# Approximate values from a learned model for known or invented materials

When VZn2Ni3MoRhAu [P4mm] is calculated with ML-r²SCAN, the plasma frequency is 3.89 eV.
When Mg₂Zr₈Zn₇ [P4/mmm, no. 123] is calculated with ML-r²SCAN, the plasma frequency is 2.15 eV.
When Ta4Rh9Pt7 [Pmm2] is calculated with ML-r²SCAN, the plasma frequency is 3.31 eV.
We ran ML-r²SCAN on Zr₃TiC₂Se₂ [P3m1, no. 156] and found that its plasma frequency is 2.69 eV.
We ran ML-r²SCAN on Fe19Si12O48 [P-1] and found that its plasma frequency is 0.35 eV.
When Ca₄CuGa [I422, no. 97] is calculated with ML-r²SCAN, the plasma frequency is 3.34 eV.
When Y10Al6CuGe16 [P4mm] is calculated with ML-r²SCAN, the plasma frequency is 3.43 eV.
When Ti₄Cr₄Si₇ [I4/mmm, no. 139] is calculated with ML-r²SCAN, the plasma frequency is 1.71 eV.
We ran ML-r²SCAN on Ag₂Zn₂Ga₃ [C2/m, no. 12] and found that its plasma frequency is 7.30 eV.
When CrPd₂Pt [I4̄m2, no. 119] is calculated with ML-r²SCAN, the plasma frequency is 3.83 eV.
We ran ML-r²SCAN+rVV10 on Y₄Te₃Se [P3̄m1, no. 164] and found that its plasma frequency is 2.36 eV.
We ran ML-r²SCAN on Zn₂ZrGa [Cmcm, no. 63] and found that its plasma frequency is 4.00 eV.
When BaAgF₆ [R3̄m, no. 166] is calculated with ML-r²SCAN, the plasma frequency is 1.48 eV.
We ran ML-r²SCAN+rVV10, from the Fermi surface on GeAsTe₃ [Pmmm, no. 47] and found that its mean plasma frequency is 5.49 eV.
When Mg₆Ru₈Zn [R3̄, no. 148] is calculated with ML-r²SCAN, the plasma frequency is 3.13 eV.
When ReMoRuRh [Pmmm] is calculated with ML-r²SCAN, the plasma frequency is 7.36 eV.
We ran ML-r²SCAN on CaCu₃Sn₂ [C2/m, no. 12] and found that its plasma frequency is 4.41 eV.
When Y₃Pt₄ [P6₃/m, no. 176] is calculated with ML-r²SCAN, the plasma frequency is 2.92 eV.
When Ti₄PdAl₅ [P4/mmm, no. 123] is calculated with ML-r²SCAN, the plasma frequency is 3.78 eV.
When CaSr5Ir4 [C2/m] is calculated with ML-r²SCAN, the plasma frequency is 2.24 eV.
When Zr3Ni2Au7 [P31m] is calculated with ML-r²SCAN, the plasma frequency is 3.05 eV.
When Pd₃Bi₂As [Cmc2₁, no. 36] is calculated with ML-r²SCAN, the plasma frequency is 3.36 eV.
When LaPt₂Sb₂ [P4/nmm, no. 129] is calculated with ML-r²SCAN, the plasma frequency is 3.85 eV.
When La₆InRh₂Ir [R3, no. 146] is calculated with ML-r²SCAN, the plasma frequency is 1.99 eV.
We ran ML-r²SCAN+rVV10, from the Fermi surface on Ba₂SrGeC₃ [Pmmm, no. 47] and found that its mean plasma frequency is 2.62 eV.
We ran ML-r²SCAN, from the Fermi surface on Zr₂V₂C₃ [P2₁2₁2, no. 18] and found that its mean plasma frequency is 2.23 eV.
When Ba₆Sc₄Ni₃AsAu₆ [P4/mmm, no. 123] is calculated with ML-r²SCAN, the plasma frequency is 2.63 eV.
When FeIr₂Pt₅Rh₇ [R3̄, no. 148] is calculated with ML-r²SCAN, the plasma frequency is 4.12 eV.
We ran ML-r²SCAN on La₂YGa [Cmcm, no. 63] and found that its plasma frequency is 2.31 eV.
We ran ML-r²SCAN on Ho3Fe6Si2 [Im-3m] and found that its plasma frequency is 1.82 eV.
When Sr₂Al₂Co₃Bi₂Pd₃ [C2/m, no. 12] is calculated with ML-r²SCAN+rVV10, the plasma frequency is 2.50 eV.
We ran ML-r²SCAN on Zr₂Si₃Ni₂₅ [Cmcm, no. 63] and found that its plasma frequency is 2.61 eV.